Calculated results with some random noise added

{"formula": "bixbyite In2O3", "sg": "Ia-3", "case": "C on O's site next to Ga on In's site", "xc": "approximate HSE06", "binding energy (positive if they attract) (C_O(+2) + Ga_In(0) → C_O–Ga_In(+2)) [eV]": 0.72}
{"formula": "m-HfO2", "case": "indium–titanium complex (In_Hf–Ti_Hf)", "xc": "approximate HSE06", "transition level below conduction band (-1/-2) [eV]": 1.64}
{"formula": "zinc-blende SiGe", "case": "vacancy–vacancy complex (V_Ge–V_Si), chemically ordered alloy", "xc": "approximate HSE06", "remark": "v_Ge–v_Si(0) can rearrange into a lower defect; v_Ge–v_Si can rearrange into a lower defect", "transition level above valence band (+1/0) [eV]": -0.1}
{"formula": "diamond-cubic C", "case": "diffusion of the Te_C-V_C complex, q = 0", "xc": "approximate r2SCAN", "remark": "r2SCAN's barrier changed by -0.51 eV from the smaller supercell to the larger, so it may not be converged in the cell's size", "migration barrier (in all three dimensions) [eV]": 10.64}
{"formula": "HfSiO4", "sg": "I41/amd", "case": "Al migration by the interstitial mechanism, zircon-type, charge +3", "xc": "approximate r2SCAN", "migration barrier (along [0 0 1]) [eV]": 0.45}
{"formula": "Si", "case": "antimony–carbon complex (Sb_Si–C_i)", "xc": "approximate HSE06", "binding energy (positive if they attract) (Sb_Si(+1) + C_i(0) → Sb_Si–C_i(+1)) [eV]": -0.05}
{"formula": "rhombohedral LaAlO3", "sg": "No. 167", "case": "hafnium–vacancy complex (Hf_Al–V_Al)", "xc": "approximate HSE06", "binding energy (positive if they attract) (Fermi level at mid-gap) [eV]": 0.3}
{"formula": "alpha-Al2O3", "sg": "R-3c", "case": "Ca on Al's site next to interstitial H", "xc": "approximate HSE06", "binding energy (positive if they attract) (Ca_Al(-1) + H_i(-1) → Ca_Al–H_i(-2)) [eV]": 0.09}
{"formula": "CdTe", "sg": "F-43m", "case": "C migration by the interstitial mechanism, zinc-blende, charge 0, unpaired electrons: 2", "xc": "approximate HSE06", "remark": "If the spin changes on the way, to 0 unpaired electrons, the barrier in r2SCAN could be as low as 0.78 eV; If the spin changes on the way, to 0 unpaired electrons, the barrier in HSE06 could be as low as 0.80 eV", "migration barrier (in all three dimensions) [eV]": 1.21}
{"formula": "sinoite (Si2N2O)", "case": "boron–phosphorus complex (B_Si–P_Si)", "xc": "approximate HSE06", "binding energy (positive if they attract) (Fermi level at mid-gap) [eV]": 0.86}
{"formula": "rutile GeO2", "sg": "P42/mnm", "case": "N on O's site next to N on O's site", "xc": "approximate HSE06", "binding energy (positive if they attract) (N_O(0) + N_O(0) → N_O–N_O(0)) [eV]": -0.08}
{"formula": "orthorhombic YF3", "case": "diffusion of interstitial tin, q = 0", "xc": "approximate HSE06", "migration barrier (along [0 1 0]) [eV]": 0.77}